Calculated results with some random noise added

According to approximate HSE06 hybrid DFT, a N-for-O substitution neighboring a Si-for-Hf substitution (N$_{\mathrm{O}}$–Si$_{\mathrm{Hf}}$) in m-hafnium oxide (remark: some electrons of N_O–Si_Hf(-2) may be the host's own) has a binding energy (positive if they attract) (N_O(-1) + Si_Hf(-1) → N_O–Si_Hf(-2)) of -0.56 eV.